Machine-learning estimates, not calculations

With ML-r2SCAN+rVV10, we obtain for cubic Ir (111) on top of cubic YPd3 (111) a W_sep of 3.86 J m⁻².

Calculations on cubic Fe3Al (110) on top of hexagonal V2GaC (0001) with ML-r2SCAN+rVV10 yield a W_sep of 5.19 J m⁻².